Estimated by a model fitted to DFT

estimated r²SCAN+rVV10 predicts that YbIn(111)/B6P(0001) (remark: this method failed a lab check: work of separation) has a work of separation of 2.9 J/m².
estimated r²SCAN+rVV10 predicts that Ni(100)/ZrPtGe(100) has a work of separation of 4.1 J/m².
estimated r²SCAN+rVV10 gives LaS(100)/Sn(101) a work of separation of 1.3 J/m².
estimated r²SCAN+rVV10 gives HfSe3(001)/rhombohedral LaAlO3(01-12) a work of separation of 0.4 J/m².
estimated r²SCAN+rVV10 predicts that V6C5(0001)/SrCO3(100) (remark: this method failed a lab check: work of separation) has a work of separation of 1.1 J/m².
estimated r²SCAN+rVV10 predicts that AlF3(0001)/Ge(100) has a work of separation of 0.6 J/m².
estimated r²SCAN+rVV10 predicts that P63/mmc AlTi4N3(0001) on Pnma LaBO3(101) (remark: this method failed a lab check: work of separation) has a work of separation of 1.5 J/m².
estimated r²SCAN+rVV10 predicts that P6/mmm NbAu2(10-11) on F-43m ErAuSn(110) (remark: this method failed a lab check: work of separation) has a work of separation of 2.8 J/m².
estimated r²SCAN+rVV10 predicts that NdB6(111)/CaPtF6(01-12) (remark: this method failed a lab check: work of separation) has a work of separation of 1.8 J/m².
estimated r²SCAN+rVV10 gives R-3m Pt3Te4(0001) on Pm-3m RbAu(110) (remark: this method failed a lab check: work of separation) a work of separation of 0.6 J/m².
estimated r²SCAN+rVV10 gives Cu2ZnSnS4(001)/RbLaO2(10-14) a work of separation of 1.1 J/m².
estimated r²SCAN+rVV10 gives TiAl3(101)/cubic BN(110) (remark: this method failed a lab check: work of separation) a work of separation of 2.4 J/m².
estimated r²SCAN+rVV10 predicts that Pmn21 Cu2HgSiS4(010) on C2/c Nb2O5(001) has a work of separation of 0.5 J/m².
estimated r²SCAN+rVV10 gives Co2B(211)/Mn5Ge3(10-10) a work of separation of 3.4 J/m².
estimated r²SCAN+rVV10 gives AlN(10−10) with a Ca(111) overlayer (remark: this method failed its lab check) a work of separation of 1.8 J/m².
estimated r²SCAN+rVV10 predicts that Rh(100)/PtGe(101) has a work of separation of 3.9 J/m².
estimated r²SCAN+rVV10 gives PrHg(110)/NiSb2(101) a work of separation of 1.9 J/m².
estimated r²SCAN+rVV10 predicts that CaAg(010)/Ta2C(0001) has a work of separation of 2.1 J/m².
estimated r²SCAN+rVV10 gives NbIr(100)/orthorhombic CaSnO3(001) (remark: this method failed a lab check: work of separation) a work of separation of 3.7 J/m².
estimated r²SCAN+rVV10 gives Fm-3m Ca(111) on Fm-3m VN(100) a work of separation of 1.4 J/m².
estimated r²SCAN+rVV10 gives Pmmn TaNi3(001) on Cmcm YGe3(001) a work of separation of 3.3 J/m².
estimated r²SCAN+rVV10 predicts that Sb(0001) on PbF2(111) (fluorite structure) (remark: this method failed a lab check: a work of adhesion's change between two substrates) has a work of separation of 0.3 J/m².
estimated r²SCAN+rVV10 gives Cu2GeTe3(121)/Al(111) a work of separation of 1 J/m².
estimated r²SCAN+rVV10 predicts that trigonal GeO2(01-11)/cubic HfO2(110) has a work of separation of 1.4 J/m².
estimated r²SCAN+rVV10 predicts that I4/mmm Pt2Si(101) on R-3m CuAlO2(01-12) (remark: this method failed a lab check: work of separation) has a work of separation of 1 J/m².
estimated r²SCAN+rVV10 gives Im-3m Na(111) on R-3m B6P(01-12) (remark: this method failed a lab check: work of separation) a work of separation of 1.2 J/m².
estimated r²SCAN+rVV10 predicts that PtSn(10-10)/RbSmO2(10-11) (remark: this method failed a lab check: work of separation) has a work of separation of 0.9 J/m².
estimated r²SCAN+rVV10 predicts that I4/m Nb5Se4(110) on R-3m LaCuO2(01-12) (remark: this method failed a lab check: work of separation) has a work of separation of 0.8 J/m².
estimated r²SCAN+rVV10 predicts that Pd(100)/PrOCl(001) (remark: this method failed a lab check: work of separation) has a work of separation of 0.8 J/m².
estimated r²SCAN+rVV10 gives HfRu(110)/Cu3Au(110) a work of separation of 3.7 J/m².
estimated r²SCAN+rVV10 predicts that α-W(110)/CoGe(001) has a work of separation of 4.5 J/m².
estimated r²SCAN+rVV10 gives I-4 ZnGa2Te4(001) on P-3m1 Ba3MgNb2O9(10-12) a work of separation of 1 J/m².